Machine-learning estimates, not calculations

| Crystal | Space group | Case | Theory | Result |
|---|---|---|---|---|
| aluminium nitride (AlN) | - | complex of a substitutional Mg impurity at the Al site and a substitutional Re impurity at the Al site | surrogate HSE | binding energy (positive if they attract) (Mg_Al(-1) + Re_Al(+1) → Mg_Al–Re_Al(0)) 0.63 eV |
| boron nitride (BN) | F-43m | complex of a substitutional Li impurity at the B site and a substitutional O impurity at the N site | ML-estimated HSE | binding energy (positive if they attract) (Fermi level at the valence band's top) 1.44 eV |